These calculated values have been blurred a little, so none is exact.

The approximate r²SCAN+rVV10 with HSE06 band edges number for the hole barrier from the lower sheet into the upper of 1L-Bi2Te2S/1L-SnS2 (remark: this method failed a lab check: barrier for holes) is -1.64 eV.
The approximate r²SCAN+rVV10 with HSE06 band edges value of the valence offset (film less substrate) for rhombohedral LaAlO3(0001) grown on tetragonal MgF2(101) is about 3.07 eV.
The value we adopt for the approximate DFT (r2SCAN) transition level above valence band (0/-1) of N incorporated on the C sublattice adjacent to a Si vacancy defect in 4H-carborundum (remark: N_C–v_Si can rearrange into a lower defect) is about 1.00 eV.
For the transition level below conduction band (0/-1) for C incorporated on the Al sublattice adjacent to Si incorporated on the Al sublattice in α-aluminum(III) oxide, the approximate hybrid DFT (HSE06) value is 2.4 eV.
What does approximate hybrid DFT (HSE06) give for the energy relative to the main interface site (as an interstitial, in the interior of In0.5Ga0.5As) of the fluorine interstitial at the interface between In0.5Ga0.5As and the InP(001) substrate (1.43·10¹⁴ at./cm²)? 0.17 eV.
Density functional theory with approximate r²SCAN+rVV10 with HSE06 band edges puts the valence offset (film less substrate) for Pmn21 Cu2MgSiS4(110) on I41/amd YVO4(110) at 3.53 eV.
We report the approximate r²SCAN+rVV10 with HSE06 band edges conduction offset (film less substrate) for rhombohedral GeSb2Te4(0001) grown on cubic InAs(111)A as about -0.6 eV.
For a system consisting of substitutional Sn on Si site 3 (7 Ti and 3 Si neighbors) in the film of the amorphous Ti0.50Si0.50/Si contact (sample 14), the approximate HSE06 + spin-orbit coupling shift of the electron barrier is 0.2 eV.
Within approximate HSE06 + spin-orbit coupling, the hole barrier from the first layer into the second for the interface of InxAl1−xP (x = 0.9375) with InAs1−xPx (x = 0.625), coherently strained to (001)-oriented InP comes to about -0.28 eV.
With the approximate hybrid DFT (HSE06) functional, the migration barrier (in all three dimensions) for Hf interstitial migration in indium monophosphide (InP) (2+ charge state) works out to about 1.2 eV.
This section concerns In0.5625Al0.4375As0.4375P0.5625/In0.125Al0.875As on GaAs(001), whose electron barrier from the first layer into the second in approximate HSE06 + spin-orbit coupling is -0.2 eV.
For reference, the approximate HSE06 + spin-orbit coupling segregation energy from the bulk for the B-doped a-Ti0.50(Si,Ge)0.50/Si0.5Ge0.5 interface (sample 18, dopant on Si site 1 of the film, next to 1 Ti, 3 Ge and 1 Si) is -0.24 eV.
For the binding energy (positive if they attract) (between neutral defects) for P on Te's site next to a vacancy of Cd in zinc-blende CdTe (F-43m) (remark: the host may rearrange around P_Te–v_Cd(0); P_Te–v_Cd can rearrange into a lower defect), the approximate hybrid DFT (HSE06) value is about 0.68 eV.
With exchange and correlation described by approximate r²SCAN (Ansatz, on a learned potential's structure, grain ang: 16, mesh ang: 48, relaxed ang: 11), the segregation energy per defect for the S-doped Cu Σ5(210) GB (interstitial site 1) is -1.2 eV.
